Estimates, from a fitted model

# ML-estimated lattice constant c [Å]; ML-estimated bulk modulus [GPa]; ML-estimated formation enthalpy [eV per atom]; ML-estimated thermal conductivity [W/(m K)]; ML-estimated nanoindentation hardness [HV]
diniobium carbide (space group P-3m1, no. 164): 5.3 229 -0.60 42.9 891
C3CeTi2W2 (space group P63/mmc, no. 194): 10.9 207 -0.62 15.6 1337
B2NdPt2 (space group I4/mmm, no. 139): 9.6 175 -0.75 15.6 824
HfP1.59S0.117Se0.273 (space group P4/nmm, no. 129): 8.8 136 -1.16 7.9 680
Ca0.3Pr1.7CoO4 (space group I4/mmm, no. 139): 16.4 144 -2.94 2.17 778
Ba3Y0.05Lu0.95Ru2O9 (space group P63/mmc, no. 194): 15.7 127 -2.56 1.64 780
Er9S5Sb5 (space group P4/n, no. 85): 7.8 71 -1.67 6.7 423
Nb2In0.11Sn0.89C (space group P63/mmc, no. 194): 15.9 174 -0.50 21.0 362
Ag3GaO3 (space group R32, no. 155): 9.2 87 -0.86 1.31 259
Ag2Y (space group P63/mmc, no. 194): 7.9 77 -0.28 54 138
Ba3Lu0.25Dy1.75O5Cl2 (space group I4/mmm): 24.1 70 -3.38 1.52 333
B2Cu2N3Nd3 (space group I4/mmm, no. 139): 16.1 137 -1.09 11.8 984
Cs3Ni0.6Co0.4Cl5 (space group I4/mcm, no. 140): 13.2 16.7 -1.89 0.60 93
Al2DyPd2 (space group I4/mmm, no. 139): 10.0 116 -0.92 28.3 483
Rb1.92K0.08AsF6 (space group P-3m1, no. 164): 5.6 19.4 -2.65 1.09 129
Co6N2O12Te3 (space group P42/mbc, no. 135): 9.6 76 -1.06 1.92 486